Approximate values from a learned model for real and hypothetical materials (not calculations).

cubic YAuSi [F-43m, no. 216], substitutional B on the Si site by ML-hybrid DFT (HSE06) (remark: further charges may be stable) -> (0/-) acceptor level above the valence band 0.00 eV